Learned estimates of DFT results for real and hypothetical materials (not simulated directly)

At the ML-r2SCAN+rVV10 level, the neutral titanium vacancy (V_Ti) in hexagonal TlCu3Ti2S5 [P-6m2] (under titanium-rich conditions) shows a formation energy of 4.28 eV.
At the ML-r2SCAN+rVV10 level, RbNa2Ag3Bi2 [R-3m] shows a mean electron effective mass of 0.181 m_e.